Machine-learning estimates, not calculations

crystal  functional  remark  work of separation per unit area [J/m²]
P-6m2 ZrTe(11-20) on Fm-3m PbSe(111)  ML-r2SCAN+rVV10  this method failed a lab check: work of separation  1.1